Machine-learning estimates, not calculations

crystal & functional & remark & result \\
\hline
cubic K$_{2}$Te(110)/cubic PbF$_{2}$(110) & ML-estimated r2SCAN+rVV10 & - & work of separation per unit area 0.6 J/m² \\
rhombohedral Bi(01-12)/hexagonal HfB$_{2}$(11-20) & ML-estimated r2SCAN+rVV10 & - & work of separation per unit area 2 J/m² \\
Tl(0001) deposited on Al$_{2}$SiO$_{5}$(001) (andalusite structure) & ML-estimated r2SCAN+rVV10 & this method failed a lab check: a work of adhesion's change between two substrates & interface separation energy 0.5 J/m² \\
cubic TiC(100)/cubic Y$_{2}$Ti$_{2}$O$_{7}$(100) & ML-estimated r2SCAN+rVV10 & this method failed a lab check: work of separation & work of separation per unit area 1 J/m² \\